Surrogate-model predictions

With ML-r2SCAN+rVV10, we obtain for the Al-terminated aluminum diboride (0001) (aluminium diboride structure)–chromium(110) interface (remark: this method has passed no lab check, and failed one on pairs that react) a W_sep of 4.2 J m-2.

With ML-r2SCAN+rVV10, we obtain for LiRhO2(10-14) (R-3m) on TbNiSb(110) (F-43m) a W_sep of 2.5 J m-2.

With ML-r2SCAN+rVV10, we obtain for P63/mmc Er(0001) on Fm-3m Li2S(111) (remark: this method failed a lab check: work of separation) a W_sep of 0.8 J m-2.

With ML-r2SCAN+rVV10, we obtain for niobium arsenide (001) (I41md) on YPd3(110) (Pm-3m) a W_sep of 3.9 J m-2.

Calculations on lead chlorofluoride (001) (P4/nmm) on cesium oxide (10-14) (R-3m) with ML-r2SCAN+rVV10 yield a W_sep of 0.4 J m-2.

With ML-r2SCAN+rVV10, we obtain for barium magnesium tungstate (100) (Fm-3m) on barium calcium tungstate (001) (I4/m) a W_sep of 2.9 J m-2.

With ML-r2SCAN+rVV10, we obtain for HgCdTe2(001) (P-4m2) [zincblende (100)] on Ca3SnO(110) (Pm-3m) a W_sep of 1.2 J m-2.

With ML-r2SCAN+rVV10, we obtain for niobium-tin(111) (Pm-3n) on V2GaC(0001) (P63/mmc) a W_sep of 4.4 J m-2.

With ML-r2SCAN+rVV10, we obtain for HoMg(110) (Pm-3m) on SrAg5(11-21) (P6/mmm) a W_sep of 2 J m-2.

With ML-r2SCAN+rVV10, we obtain for R-3m Ca2Pt3O8(0001) on P63mc ZnO(10-10) a W_sep of 1.4 J m-2.

Calculations on magnesium silicon arsenide (110) (I-42d) on thallium indium ditelluride (110) (I4/mcm) with ML-r2SCAN+rVV10 yield a W_sep of 1 J m-2.

Calculations on Imma BaAg2(112) on R-3m PdCoO2(01-12) with ML-r2SCAN+rVV10 yield a W_sep of 1.9 J m-2.

With ML-r2SCAN+rVV10, we obtain for Cr(110) on NiSi2(110) (fluorite structure) (remark: this method has passed no lab check, and failed one on pairs that react) a W_sep of 3.8 J m-2.

With ML-r2SCAN+rVV10, we obtain for indium monoselenide (0001) (P63/mmc) on strontium yttrium oxide (001) (Pnma) a W_sep of 0.4 J m-2.

Calculations on TaRu(101) (P4/mmm) on molybdenum disilicide (001) (I4/mmm) with ML-r2SCAN+rVV10 yield a W_sep of 4.4 J m-2.

Calculations on manganese dioxide (100) (P42/mnm) on beryllium selenide (110) (F-43m) with ML-r2SCAN+rVV10 yield a W_sep of 1 J m-2.

Calculations on the N-terminated tantalum nitride (11−21) (ε-TaN structure)–iridium(111) interface with ML-r2SCAN+rVV10 (remark: this method has passed no lab check, and failed one on pairs that react) yield a W_sep of 3.2 J m-2.

With ML-r2SCAN+rVV10, we obtain for cesium peroxide (010) (Immm) on CaCd2P2(0001) (P-3m1) a W_sep of 0.6 J m-2.

Calculations on YIr2(111) (Fd-3m) on V3S(110) (I-42m) with ML-r2SCAN+rVV10 yield a W_sep of 3.1 J m-2.

With ML-r2SCAN+rVV10, we obtain for cobalt monoboride (110) (Pnma) on cadmium(10-11) (P63/mmc) a W_sep of 2.6 J m-2.

With ML-r2SCAN+rVV10, we obtain for vanadium(100) (Im-3m) on copper germanium telluride (010) (Imm2) a W_sep of 2.5 J m-2.

With ML-r2SCAN+rVV10, we obtain for tantalum(100) (Im-3m) on CaGa4O7(100) (C2/c) (remark: this method failed a lab check: work of separation) a W_sep of 3 J m-2.

With ML-r2SCAN+rVV10, we obtain for cadmium diphosphide (100) (Pna21) on praseodymium nitride (100) (Fm-3m) a W_sep of 0.9 J m-2.

With ML-r2SCAN+rVV10, we obtain for Zr5Si3(0001) (P63/mcm) on Pd3Te2(021) (Cmcm) a W_sep of 3.8 J m-2.

With ML-r2SCAN+rVV10, we obtain for tantalum(111) (Im-3m) on Pt2Te3(0001) (R-3m) a W_sep of 2.1 J m-2.

Calculations on P63/mmc Ti2AlN(0001) on I-42d MgGeP2(100) with ML-r2SCAN+rVV10 (remark: this method failed a lab check: work of separation) yield a W_sep of 3.3 J m-2.

With ML-r2SCAN+rVV10, we obtain for Ta2Ni(101) (I4/mcm) on carbon(100) (Fd-3m) (remark: this method failed a lab check: work of separation) a W_sep of 4.7 J m-2.

Calculations on TiRe(100) (Pm-3m) on indium(101) (I4/mmm) with ML-r2SCAN+rVV10 yield a W_sep of 3.4 J m-2.

Calculations on ZrRh3(111) (Pm-3m) on ZrIr3(111) (Pm-3m) with ML-r2SCAN+rVV10 yield a W_sep of 5.6 J m-2.

With ML-r2SCAN+rVV10, we obtain for zinc(10-10) (P63/mmc) on potassium bismuthide (0001) (P63/mmc) (remark: this method failed a lab check: work of separation) a W_sep of 0.6 J m-2.

Calculations on palladium monosilicide (111) (Pnma) on Fe3Al2Si4(001) (Cmcm) with ML-r2SCAN+rVV10 yield a W_sep of 3.8 J m-2.

Calculations on Zr3Al3C5(0001) (P63/mmc) on AlTi4N3(0001) (P63/mmc) with ML-r2SCAN+rVV10 yield a W_sep of 3.8 J m-2.